A fitted model's guesses for materials that may not exist (not simulated directly).

Compound  Symmetry  System  Theory  Remark  Result
(001) SnSe2I2 surface  C2/m  -  ML-r2SCAN+D4  -  IP 5.9 eV
magnesium selenide  F-43m  -  ML-r2SCAN  -  shear modulus μ 18 GPa
AlxGa1−xN (x = 0.3125)/In0.375Al0.5Ga0.125N heterojunction, coherently strained to (0001)-oriented Al0.8125Ga0.1875N  -  -  ML-HSE06 + spin-orbit coupling  this method failed a lab check  barrier height for electrons going from the first layer to the second layer -1.0 eV
ZnAgMg  P-62m  single Ag ↔ Zn site swap, charge: 0  ML-r2SCAN  -  formation energy of a pair of neighbouring anti-site defects 0.1 eV
ScPt3(110)/AgLaOS(001) Schottky contact, coincidence cell 2  -  -  ML-r2SCAN+rVV10 with HSE06 band edges  this method failed a lab check  Ec − EF at the interface 1.1 eV
Bi2Y2K2S  I4/mmm  -  ML-r2SCAN+rVV10  -  unscreened plasma frequency 1.4 eV
SbGeTe4  Cmc21  Va_Te (q = 0), Te-rich conditions  ML-r2SCAN+rVV10  -  ΔEf 0.5 eV
V3Sb(100)/ScPO4(100) interface  -  -  ML-r2SCAN+rVV10  this method failed a lab check  work of separation 1.4 J m⁻²
TiNi2Ga/Si(111), with interfacial Er  -  -  ML-r2SCAN  -  areal energy density of the interface -0.3 J m⁻²
(001) Cd2BeCs2Te4 surface  Ibam  -  ML-r2SCAN+rVV10  -  IP 2.8 eV
(103) Fe2ScB2 surface  I4/mmm  -  ML-RPBE  -  RPBE ΔE_ads(*S) -2.3 eV
WZr2MnN2  Pmma  -  ML-r2SCAN  -  K0 218 GPa
Pd2La3Ca2  C2/m  -  ML-r2SCAN  -  unscreened plasma frequency 2.3 eV
Al4Ge3  I-4m2  -  ML-r2SCAN  -  formation energy per atom 0.0 eV/atom
(010) CBr2F2 surface  Fdd2  -  ML-r2SCAN+rVV10  -  IP 7.5 eV
NbCrInO7  Pca21  niobium vacancy (Va_Nb) diffusion, ion charge: 2, path: the easiest  ML-r2SCAN on a learned potential's paths  -  migration barrier Em 2.3 eV